crystal, symmetry, case, theory, remark, result
K3NaMg2Si2O8, Pc, -, ML-r2SCAN+rVV10, -, formation energy -2.72 eV atom⁻¹
orthorhombic LaMg2Ru, Cmcm, -, ML-r²SCAN, -, modulus of rigidity 25.4 GPa
tetragonal Ti3Pt4Sb4(101) surface, I-42m, from the bulk band edges, ML-r²SCAN, -, IP 4.70 eV
hexagonal CuMo2N3(40-41) surface, P-6m2, -, "ML-BEEF-vdW, on RPBE's structures", -, BEEF-vdW adsorption energy of CO -1.63 eV
WSi2 on Ga2AsSb(001), -, -, ML-r²SCAN, -, specific interface energy γi 1.91 J m-2
Ti5S7, C2/m, (001) surface, ML-RPBE, -, ΔE_ads(OOH) at the RPBE level 2.57 eV
rhombohedral Na3In3RhO8, R-3m, "vacancy on the O sublattice, optimal growth conditions for forming the defect", ML-r2SCAN with HSE06 band edges, further charges may be stable, defect formation energy with EF halfway between the VBM and CBM 1.25 eV
tetragonal MoCo2Zn, P4/mmm, -, ML-r²SCAN, -, bare plasma frequency ωpl 4.58 eV
triclinic RaSr2(O2)3(001) surface, P-1, from the bulk band edges, ML-HSE, -, IP 5.00 eV
orthorhombic Cd2BeO3, Imm2, "N on the O site, optimal growth conditions for forming the defect", ML-r2SCAN with HSE06 band edges, further charges may be stable, defect formation energy with EF halfway between the VBM and CBM 3.06 eV
rhombohedral Cu3Sc2InO6, R-3c, -, ML-r²SCAN, -, incompressibility 147 GPa
rhombohedral silver metavanadate, R-3, N on the O site, "an ML model of the study of a defect (r2SCAN, against HSE06's band edges)", further charges may be stable, defect formation energy at mid-gap under the most favorable growth conditions 3.73 eV
Ba9In12Au4I2, C2/m, -, ML-r²SCAN, -, modulus of rigidity 17.4 GPa
junction between MgS1−xTex (x = 0.5) and InxGa1−xAs (x = 0.9375) (substrate: InAs0.5P0.5(001)), -, -, ML-HSE06 with spin–orbit coupling, this method failed a lab check, ΔEc (second layer relative to the first layer) -1.54 eV
Mg3(CoO3)2, C2/m, (113) surface, ML-r2SCAN+rVV10, -, IP 4.84 eV
orthorhombic calcium thioaluminate, Cccm, -, ML-r²SCAN, without LO-TO splitting, ω_max(Γ) 526 cm⁻¹
tetragonal La2Pd4SnSb3, P4/mbm, -, ML-r²SCAN, -, incompressibility 100 GPa
K2Sc2ZrTe6, C2/m, -, ML-r2SCAN+rVV10, -, estimated VBM–CBM gap 0.70 eV
LaRh2–Si(111) interface, -, -, ML-r2SCAN with HSE06 band edges, this method failed a lab check, n-type barrier height 0.57 eV
VGe2–Ge(110) interface, -, -, ML-r2SCAN with HSE06 band edges, this method failed a lab check, n-type barrier height 0.63 eV
tetragonal Zn4TeS3, P42/m, -, ML-r²SCAN, -, clamped-ion permittivity ε∞ computed with the r2SCAN functional 5.89
hexagonal Al6Si3B2P4, P63cm, temp. 300 K, ML-r²SCAN, -, isotopically pure lattice thermal conductivity 59 W/(m K)
monoclinic CaLaTiTaO4N2, P21, -, ML-HSE, without LO-TO splitting, ω_max(Γ) 932 cm⁻¹
Im-3m Na(100) on C2/m Al2O3(100), -, -, ML-r2SCAN+rVV10 with HSE06 band edges, this method failed a lab check, n-type barrier height 0.92 eV